Ba₇PtSn₈O₂₄ (P4mm, #99); ML-r2SCANh; static dielectric constant κ: 21
Cd₂Cl₃F (C2/m, #12); ML-r2SCAN+rVV10; electron band mass: 0.4 m_e
ZrNbS (P2₁3, #198), (100) facet; an ML model of the study of adsorption in HSE06+D4 (starting from r2SCAN's structures); COOH adsorption energy (HSE06+D4): -2.7 eV
TiFeNiRh (Pmmm, #47); ML-r²SCAN; heat of formation: -0.4 eV per atom
bcc W(100)/cubic Cu₃TaSe₄(100) interface; ML-r2SCAN+rVV10 with HSE06 band edges (remark: this method failed a lab check); electron Schottky barrier: 1.1 eV
tetragonal MgF₂(100)/tetragonal ZrO₂(001) heterointerface; ML-r2SCAN+rVV10 with HSE06 band edges; hole barrier from MgF₂ into ZrO₂: -2.4 eV
Fe(110)/monolayer MoS₂; ML-r2SCAN+rVV10; energy per unit area to separate the interface into unrelaxed slabs: 1.6 J m-2
InSb (P6₃mc, #186), C on the Sb site; ML-HSE (remark: further charges may be stable); charge-state transition level (0/1-) referenced to the VBM: 0.0 eV